Compound	Functional	Remark	Hole barrier from the first layer into the second [eV]
KSbO3/NaTa0.5Sb0.5O3 on NdGaO3(001)	an ML model of a dielectric-dependent hybrid + SOC	this method failed a lab check	0.3
BaHf0.75Ti0.25O3/BaSnO3 on PbHf0.25Ti0.75O3(001)	an ML model of a dielectric-dependent hybrid + SOC	this method failed a lab check	0.4
interface of K0.5Ag0.5Nb0.75Sb0.25O3 with SrSnO3, (001) orientation, at the in-plane lattice constant of SrHfO3	an ML model of a dielectric-dependent hybrid + SOC	this method failed a lab check	0.8
interface of β-Al0.25In0.25Ga1.5O3 with β-In0.25Ga1.75O3, (010) orientation, at the in-plane lattice constant of β-Al0.25In0.25Ga1.5O3	an ML model of a dielectric-dependent hybrid + SOC	this method failed a lab check	0.0
interface of β-In0.5Ga1.5O3 with β-Ga2O3, (010) orientation, at the in-plane lattice constant of β-In0.5Ga1.5O3	an ML model of a dielectric-dependent hybrid + SOC	this method failed a lab check	0.0
β-Al0.75Ga1.25O3/β-Al0.75In0.5Ga0.75O3 on β-Al1.5In0.5O3(001)	an ML model of a dielectric-dependent hybrid + SOC	this method failed a lab check	-0.2
SrSn0.75Ge0.25O3/LaAlO3 on LaAl0.5Ga0.5O3(001)	an ML model of a dielectric-dependent hybrid + SOC	this method failed a lab check	-0.5
β-Al0.5Ga1.5O3/β-Al0.75In0.5Ga0.75O3 on β-Al1.5Ga0.5O3(010)	an ML model of a dielectric-dependent hybrid + SOC	this method failed a lab check	-0.1
interface of PbZr0.75Sn0.25O3 with PbHfO3, (001) orientation, at the in-plane lattice constant of BaSnO3	an ML model of a dielectric-dependent hybrid + SOC	this method failed a lab check	-0.1
interface of β-Sc2O3 with β-AlIn0.5Ga0.5O3, (010) orientation, at the in-plane lattice constant of β-Ga2O3	an ML model of a dielectric-dependent hybrid + SOC	this method failed a lab check	0.2
interface of Sr0.5Pb0.5Sn0.75Ti0.25O3 with Y0.5Bi0.5ScO3, (001) orientation, at the in-plane lattice constant of KNbO3	an ML model of a dielectric-dependent hybrid + SOC	this method failed a lab check	-0.3
interface of Y0.5Bi0.5ScO3 with Sr0.5Pb0.5Zr0.25Ti0.75O3, (001) orientation, at the in-plane lattice constant of BaZr0.75Sn0.25O3	an ML model of a dielectric-dependent hybrid + SOC	this method failed a lab check	-0.1
interface of LaGaO3 with PbHf0.5Ti0.5O3, (001) orientation, at the in-plane lattice constant of Ba0.5Sr0.5TiO3	an ML model of a dielectric-dependent hybrid + SOC	this method failed a lab check	-1.0
interface of Ba0.5Ca0.5Zr0.75Ge0.25O3 with La0.5Bi0.5ScO3, (001) orientation, at the in-plane lattice constant of La0.5Bi0.5ScO3	an ML model of a dielectric-dependent hybrid + SOC	this method failed a lab check	-1.4
interface of β-Al1.5In0.5O3 with β-Al1.25In0.5Ga0.25O3, (001) orientation, at the in-plane lattice constant of β-Al0.75In0.25GaO3	an ML model of a dielectric-dependent hybrid + SOC	this method failed a lab check	-0.2
interface of NaTa0.25Sb0.75O3 with La0.5Bi0.5Al0.25Sc0.75O3, (001) orientation, at the in-plane lattice constant of PrScO3	an ML model of a dielectric-dependent hybrid + SOC	this method failed a lab check	-1.2
interface of CaSn0.5Ge0.5O3 with PbTiO3, (001) orientation, at the in-plane lattice constant of BaHf0.5Ge0.5O3	an ML model of a dielectric-dependent hybrid + SOC	this method failed a lab check	-1.6
interface of Ca0.5Pb0.5Zr0.25Hf0.75O3 with La0.5Bi0.5Sc0.5Lu0.5O3, (001) orientation, at the in-plane lattice constant of BiScO3	an ML model of a dielectric-dependent hybrid + SOC	this method failed a lab check	0.2
interface of NaSbO3 with SrZrO3, (001) orientation, at the in-plane lattice constant of SrTiO3	an ML model of a dielectric-dependent hybrid + SOC	this method failed a lab check	-0.4
interface of β-Al1.25Ga0.75O3 with β-Al0.75Ga1.25O3, (001) orientation, at the in-plane lattice constant of β-Ga2O3	an ML model of a dielectric-dependent hybrid + SOC	this method failed a lab check	-0.1
Ca0.5Pb0.5ZrO3/SrSnO3 on SrSnO3(001)	an ML model of a dielectric-dependent hybrid + SOC	this method failed a lab check	1.7
interface of β-Al1.5In0.5O3 with β-Al1.25Ga0.75O3, (001) orientation, at the in-plane lattice constant of β-Ga2O3	an ML model of a dielectric-dependent hybrid + SOC	this method failed a lab check	-0.1
K0.5Na0.5NbO3/K0.5Ag0.5Ta0.25Nb0.75O3 on NaNbO3(001)	an ML model of a dielectric-dependent hybrid + SOC	this method failed a lab check	-0.5
interface of β-Al0.75In0.25GaO3 with β-Al0.5In0.25Ga1.25O3, (001) orientation, at the in-plane lattice constant of β-Al0.5Ga1.5O3	an ML model of a dielectric-dependent hybrid + SOC	this method failed a lab check	-0.1